Values estimated by a neural network for real and hypothetical materials.

With ML-r2SCAN+rVV10, we obtain for GeCN3H6I3 in P21/c an electron band mass of 0.88 m_0.
Calculations on Rb2In2Sb3 in P21/c with ML-r2SCAN+rVV10 yield an electron band mass of 0.30 m_0.
Calculations on C4H2CdN2O2 in C2/c with ML-r2SCAN+rVV10 yield an electron band mass of 6.2 m_0.
Calculations on caesium hexachloromolybdate(IV) (Cs2MoCl6) in Fm-3m with ML-r2SCAN+U+rVV10 yield an electron band mass of 5.5 m_0.
With ML-r2SCAN+rVV10, we obtain for Cs3RbK2I6 in Imm2 an electron band mass of 0.37 m_0.
With ML-r2SCAN+rVV10, we obtain for CsRbAgNbS4 in C2/c an electron band mass of 3.7 m_0.
Calculations on LiZn2MnO3N in Pmn21 with ML-r2SCAN yield an electron band mass of 1.78 m_0.
Calculations on K2N2SO5 in Pnma with ML-r2SCAN yield an electron band mass of 9.0 m_0.